Rough figures, taken from calculations and perturbed at random.

Result for P-6m2 MoP(10-10) on R-3 BaSnF6(10-10) (remark: this method failed a lab check: a barrier's change between two metals on one substrate), approximate r2SCAN+rVV10 with HSE06 band edges level, n-type Schottky barrier height: about 2.1 eV.
For reference, the approximate r2SCAN with HSE06 band edges n-type Schottky barrier height for the WIr/Si (001) interface (remark: this method failed its lab check) is 0.81 eV.
We consider RuO2 (110) (P4_2/mnm)/Y3TaO7 (110) (C222_1) (remark: this method failed a lab check: a barrier's change between two metals on one substrate), for which the approximate r2SCAN+rVV10 with HSE06 band edges n-type Schottky barrier height is about 3.78 eV.
If you need the n-type Schottky barrier height for the Mo (110)/polar orthorhombic hafnia-structured HfO2 (110) interface, approximate r2SCAN+rVV10 with HSE06 band edges gives about 2.00 eV.
For reference, the approximate r2SCAN+rVV10 with HSE06 band edges n-type Schottky barrier height for PtSe2 (0001) (P-3m1)/Na3PaF8 (112) (I4/mmm) (remark: this method failed a lab check: a barrier's change between two metals on one substrate) is 0.64 eV.
Result for the Be/InAlAs2 (001) interface (remark: this method failed a lab check: a barrier's change between two contacts on one III–V crystal; this method failed a lab check: a barrier's change between two nitrides or other such compounds on Si or Ge), approximate r2SCAN with HSE06 band edges level, n-type Schottky barrier height: about 0.72 eV.
Question: For Fd-3m PrMg2(100) on I-4 InPS4(100) (remark: this method failed a lab check: a barrier's change between two metals on one substrate; 4f levels left out), what is the n-type Schottky barrier height in approximate r2SCAN+rVV10 with HSE06 band edges? Answer: about 1.03 eV.
With exchange and correlation described by approximate r2SCAN with HSE06 band edges, the n-type Schottky barrier height for MoSi2 on InAs(110) (remark: this method failed a lab check: a barrier's change between two contacts on one III–V crystal; this method failed a lab check: a barrier's change between two nitrides or other such compounds on Si or Ge) is about -0.57 eV.
Method: approximate r2SCAN+rVV10 with HSE06 band edges; property: n-type Schottky barrier height; structure: monolayer SnS2 on Cu(110) (remark: the sheet didn't stay whole; this method failed a lab check: a barrier's change between two contacts, against spectra); value: about 0.76 eV.
Approximate r2SCAN+rVV10 with HSE06 band edges puts the n-type Schottky barrier height for PdSb2 (110) (Pa-3)/CaF2 (110) (Fm-3m) (remark: this method failed a lab check: a barrier's change between two metals on one substrate) at 4.6 eV.
